Estimates, from a fitted model

For each compound: ML-estimated volume per atom [Å³]; ML-estimated Young modulus [GPa]; ML-estimated bulk modulus [GPa]; ML-estimated Knoop hardness [GPa]; ML-estimated thermal conductivity k [W/(m K)]
EuSn12La10 is 31 77 56 2.6 1.84
Fe2Cu3Se4 is 18.6 63 55 1.8 2.21
NdTiSi (space group P4/nmm) is 22 114 74 5.2 4.89
NaAsF6·3H2O is 10.4 26.2 19 0.9 1.05
Zr2SeS is 19.2 148 120 4.8 11.4
C5H3Cl is 11.5 12.7 10 1.7 3.34
InAgTe3O8 is 15.3 61 48 3.5 1.18
NaTiGe2O6 is 12.0 133 90 7.4 3.63